Estimated by a model fitted to DFT

* monoclinic HfO2, K interstitial next to a vacancy left by a missing Hf atom: surrogate HSE06 (remark: shallow levels aren't counted) depth of the +1/0 level below the CBM 4.14 eV
* 4H-SiC, nearest-neighbour pair of the As_Si substitutional defect and the Se_Si substitutional defect: ML-HSE06 (remark: shallow levels aren't counted) transition level below conduction band (+1/0) 0.1 eV